Estimates, from a fitted model

# ML-estimated bulk modulus K [gigapascals]; ML-estimated heat of formation [eV/atom]; ML-estimated thermal conductivity κ [W/(m K)]
Be2Tm = 90 -0.16 27.3
IrK₂O₃ = 58 -1.37 2.55
TlRb₂Br₅ = 12 -1.32 0.443
CaCS₃ = 37 -0.98 1.62
NiCS₃ = 37 -0.22 4.72
Ir₂VSn = 220 -0.32 5.6
In2Cr3O12 = 29 -1.69 4.36
CdLiBa₂H₇ = 33 -0.46 1.91
spinel Dy₂MgS₄ = 72 -2.14 2.98
HPt [Fm-3m] = 220 0.09 43.8
Al₂Mo₂C = 170 -0.29 13.4
K3Ir2O4 = 73 -1.24 3.60
PrSi₂Cu₁.₈₅Co₀.₁₅ = 110 -0.59 36.2
LiSiB3O7 = 90 -2.81 5.2
Pb3SrNb2O9 = 69 -2.31 1.13
ReHgCa₂O₆ = 110 -2.23 1.87
Se₂Mn₅ = 66 -0.36 2.94
CaLiI₃ = 17 -1.69 0.65
SrSn2 = 37 -0.53 2.18
CuSe2S5 = 14 -0.03 1.99
KFe₄Bi₁₂ = 50 0.03 2.45
Ba2SrTeO6 = 110 -2.66 1.75
YP₄ = 70 -0.74 4.77
AuMg₃Sr₂ = 33 -0.31 24.6
Y₀.₄Nd₀.₆B₂ = 150 -0.67 29.4
LaAu₆ = 120 -0.38 26.7
CeP₂Pt₂ = 130 -1.11 7.8
KFeAs [P4/nmm] = 35 -0.40 5.1
CeV4H3O10 = 130 -2.40 2.51
Mg₀.₅Fe₀.₅O [Fm-3m] = 150 -2.29 8.2
LiCd4InTe5Se = 35 -0.59 1.15
Ni₀.₂₅Co₀.₇₅B₂F₈ = 27 -2.79 2.59